Machine-learning estimates for real and hypothetical materials (not first-principles results)

Calculations on the Zn (10$\bar{1}$0)/1L-ZrNCl contact with ML-r²SCAN+rVV10 yield an unrelaxed interfacial cleavage energy of 0.29 J/m^2. With ML-r²SCAN+rVV10 with HSE06 band edges, we obtain for a Na vacancy in cubic sodium tin selenide Na$_2$Sn$_2$Se$_3$ (space group I2$_1$3) (remark: further charges may be stable) a (0/-1) level relative to the valence band maximum of 0.05 eV. With ML-r²SCAN+D3, we obtain for a-As$_{25}$Te$_{17}$S$_{58}$ (remark: a learned potential made the glass) a predicted electronic gap not counting tail states of 1.62 eV. Calculations on Al0.625Ga0.375P/In0.25Al0.375Ga0.375P on Al0.25Ga0.75As(001) with ML-HSE06 + spin-orbit coupling (remark: this method failed a lab check) yield a barrier height for holes going from Al$_{0.625}$Ga$_{0.375}$P to In$_{0.25}$Al$_{0.375}$Ga$_{0.375}$P of -0.06 eV. With ML-DFT-HSE06, we obtain for monoclinic Cs1 Rb1 S3 Si1 (space group C2/m) a predicted band gap of 4.01 eV. Calculations on Sc2PtCu (space group P21/m) with ML-DFT-r2SCAN yield a predicted band gap of 0.00 eV. Calculations on the junction between AlSb and In$_{0.1875}$Al$_{0.625}$Ga$_{0.1875}$As$_{0.25}$Sb$_{0.75}$, (001) orientation, at the in-plane lattice constant of InP with ML-HSE06 + spin-orbit coupling (remark: this method failed a lab check) yield a barrier height for holes going from AlSb to In$_{0.1875}$Al$_{0.625}$Ga$_{0.1875}$As$_{0.25}$Sb$_{0.75}$ of -0.02 eV. Calculations on cubic LaPd$_3$ (100) on top of fcc Ag (111) with ML-r²SCAN+rVV10 (remark: this method failed a lab check) yield an ideal work of separation of 2.71 J/m^2. Calculations on the junction between Hg$_{0.5}$Zn$_{0.3125}$Mg$_{0.1875}$S and ZnS, (001) orientation, at the in-plane lattice constant of InP with ML-HSE06 + spin-orbit coupling (remark: this method failed a lab check) yield a barrier height for electrons going from Hg$_{0.5}$Zn$_{0.3125}$Mg$_{0.1875}$S to ZnS of 0.93 eV. With ML-r²SCAN+rVV10 with HSE06 band edges, we obtain for the LaOCl (001) (matlockite structure)–Mg (0001) interface an electron barrier height of 1.26 eV. With ML-DFT-r2SCAN, we obtain for crystalline NbZrN2 on amorphous HfSiO4 (remark: a learned potential made the glass) a work of separation with slabs frozen at the interface geometry of 1.03 J/m^2. Calculations on rhombohedral Sc$_4$Hf$_5$C$_6$N$_2$HF (space group R3m) with ML-DFT-r2SCAN yield a bulk modulus K of 185 GPa. Calculations on rhombohedral lanthanum bismuth palladium sulfide LaBiPdS$_5$ (space group R3m) with ML-DFT-HSE06 yield a predicted band gap of 0.41 eV. With ML-DFT-r2SCAN, we obtain for a single Fe ↔ Ge site swap in rhombohedral iron germanide Fe$_3$Ge$_2$ (space group R$\bar{3}$m) (charge: 0) a defect formation energy E$_{form}$ of a closely spaced antisite pair of 2.14 eV. Calculations on monoclinic chromium cobalt silver sulfide CrCoAg$_2$S$_4$ (space group P2/m) with ML-DFT-r2SCAN yield a bulk modulus K of 87 GPa. Calculations on orthorhombic strontium titanium oxide SrTi$_4$O$_9$ (space group Pmmn) with ML-DFT-r2SCAN yield a predicted band gap of 3.28 eV. Calculations on Y2MoN3 (space group P21/m) with ML-DFT-r2SCAN yield an intrinsic resistivity at 300 K of 93 uOhm cm. With ML-DFT-r2SCAN, we obtain for Gd2O2(SiO3) (space group Cmcm) a hole mass of 2.48 m0. With ML-DFT-r2SCAN, we obtain for a neutral O vacancy in Ba7CaBi16O48 (space group P-31m) (O-rich) an E$_{form}$ of 0.98 eV. With ML-r²SCAN+rVV10 with HSE06 band edges, we obtain for the PtTe/1L-HfSe$_2$ contact (remark: this method failed a lab check) an electron barrier height of 0.26 eV. Calculations on hexagonal PrZnSn intermetallic (space group P6$_3$/mmc) with ML-DFT-r2SCAN yield an intraband plasma frequency of 2.07 eV. Calculations on CsNpTe2 (space group R-3m) with ML-r²SCAN+rVV10 yield a hole mass of 0.77 m0. With ML-DFT-r2SCAN, we obtain for triclinic Al1 Cr1 La6 Nd6 O24 (space group P1) (at T = 300 K) a k$_L$ (no isotope scattering) of 2.51 W/m·K. Calculations on K-site Ba in rhombohedral potassium silver arsenide K$_3$Ag$_3$As$_2$ (space group R$\bar{3}$m) with ML-r²SCAN+rVV10 with HSE06 band edges (remark: further charges may be stable) yield a (+1/0) level relative to the valence band maximum of 1.62 eV. Calculations on a (100)-oriented tetragonal barium indium aluminum silicide Ba$_4$InAlSi$_4$ surface (space group P4/m) with ML-DFT-r2SCAN yield a work function Φ of 2.57 eV. Calculations on the (11-20) surface of Ca8Bi12O25(O2) (space group R3m) with ML-DFT-r2SCAN yield a surface energy γ of 0.54 J/m^2. With ML-r²SCAN+rVV10, we obtain for tetragonal Cl2 La4 Mg1 O4 (space group I4/mmm) a modulus of rigidity (G) of 36.3 GPa. With ML-DFT-r2SCAN, we obtain for a (103)-oriented tetragonal strontium lanthanum niobium nitride SrLa$_2$Nb$_2$N$_6$ surface (space group I4/mmm) (from the bulk band edges) an E$_{vac}$ − E$_{VBM}$ of 3.08 eV. With ML-r²SCAN+rVV10, we obtain for CaYbS2 (space group R-3m) a bulk modulus K of 68 GPa. With ML-DFT-r2SCAN, we obtain for CaGe$_2$ on a diamond (111) substrate an interfacial energy of 3.00 J/m^2. Calculations on YB$_{12}$ on a Ge (110) substrate with ML-DFT-r2SCAN yield an interfacial energy of 1.47 J/m^2. With ML-DFT-r2SCAN, we obtain for trigonal TiMnPd$_2$Ga$_2$ intermetallic (space group P$\bar{3}$m1) a bulk modulus K of 133 GPa.